# Learned estimates of DFT results

formula & symmetry & theory & optical reflectivity R at 650 nm [%] \\
\hline
Sc3Mg2Hf2 & Cmmm & ML-r²SCAN & 58 \\